Machine-learning estimates, not calculations

## monoclinic HfO2, Ag on Hf's site next to Fe on Hf's site
ML-predicted HSE06 results
remark: shallow levels aren't counted
ε(0/-1) referenced to the valence band edge: 0.94 eV